Properties predicted by machine learning for known or invented materials (not simulated directly).

rhombohedral ordered Rb$_{0.5}$Na$_{0.5}$H [No. 166] by ML-r2SCAN → effective mass of electrons 0.50 m0
tetragonal GdAm$_3$H$_4$I$_4$Cl$_4$ [No. 99] by ML-r2SCAN+rVV10 → effective mass of electrons 14.9 m0
rhombohedral TiSm(PO$_4$)$_3$ [No. 161] by ML-r2SCAN+U → effective mass of electrons 12.6 m0
monoclinic FrAuSnS$_3$ [No. 12] by ML-r2SCAN+rVV10 → effective mass of electrons 0.52 m0
monoclinic Tl$_3$Ce$_2$BiSe$_6$ [No. 12] by ML-r2SCAN+rVV10 → effective mass of electrons 1.29 m0
triclinic C$_4$H$_8$N$_4$O$_2$ [No. 2] by ML-r2SCAN+rVV10 → effective mass of electrons 3.7 m0
triclinic C$_6$H$_8$La$_2$O$_4$S [No. 2] by ML-r2SCAN+rVV10 → effective mass of electrons 6.7 m0
WCrGeO6 [P42nm] by ML-r2SCAN → effective mass of electrons 2.24 m0
monoclinic C$_8$H$_{10}$Na$_2$N$_6$O$_4$S [No. 15] by ML-r2SCAN+rVV10 → effective mass of electrons 5.6 m0
monoclinic RbInBr$_4$ [No. 15] by ML-r2SCAN+U → effective mass of electrons 0.53 m0
orthorhombic Na$_3$SiRuAuBr$_4$ [No. 63] by ML-r2SCAN → effective mass of electrons 0.80 m0
hexagonal Cs$_2$KNb$_3$Ge$_2$O$_{13}$ [No. 189] by ML-r2SCAN → effective mass of electrons 1.10 m0
TaNSe [R-3m] by ML-r2SCAN+rVV10 → effective mass of electrons 0.59 m0
orthorhombic GeH$_2$O$_2$ [No. 33] by ML-r2SCAN+rVV10 → effective mass of electrons 1.20 m0
Ca4MnO5 [P63/m] by ML-HSE06 with spin-orbit coupling where it matters, over all directions → effective mass of electrons 0.56 m0
monoclinic Sr$_2$InWO$_6$ [No. 14] by ML-r2SCAN → effective mass of electrons 2.62 m0
trigonal Na$_2$CaCoV$_2$O$_8$ [No. 147] by ML-r2SCAN+U → effective mass of electrons 5.6 m0
rhombohedral NiTe$_3$O$_8$ [No. 166] by ML-r2SCAN+rVV10 → effective mass of electrons 1.15 m0
Co7O2(PO6)(PO4) [Imma] by ML-r2SCAN+U → effective mass of electrons 6.4 m0
orthorhombic MgPdTeO$_6$ [No. 30] by ML-r2SCAN → effective mass of electrons 1.38 m0
monoclinic AlHfVO$_6$ [No. 7] by ML-r2SCAN → effective mass of electrons 3.9 m0
orthorhombic Ba$_2$InTlTe$_5$ [No. 36] by ML-r2SCAN+rVV10 → effective mass of electrons 0.263 m0
rhombohedral GeSbS$_3$ [No. 148] by ML-r2SCAN+rVV10 → effective mass of electrons 0.34 m0
tetragonal Ca$_2$CrF$_6$ [No. 136] by ML-r2SCAN+U → effective mass of electrons 5.1 m0
Rb4Mn3Cl10 [I4/mmm] by ML-r2SCAN+U → effective mass of electrons 1.62 m0
monoclinic ZnGaAgS$_2$O$_9$ [No. 12] by ML-r2SCAN → effective mass of electrons 0.48 m0
orthorhombic CaLaNaTeS$_2$ [No. 63] by ML-r2SCAN+rVV10 → effective mass of electrons 0.78 m0
orthorhombic BaAl$_2$Te$_4$ [No. 66] by ML-r2SCAN+rVV10 → effective mass of electrons 0.35 m0
SiBa3US6 [P-1] by ML-r2SCAN+rVV10 → effective mass of electrons 6.8 m0
triclinic HfTeSe$_4$ [No. 2] by ML-r2SCAN+rVV10 → effective mass of electrons 0.38 m0
orthorhombic Na$_2$SnS$_3$ [No. 36] by ML-r2SCAN → effective mass of electrons 0.43 m0
Ba4Mg3Nb2O12 [Pccm] by ML-r2SCAN → effective mass of electrons 1.35 m0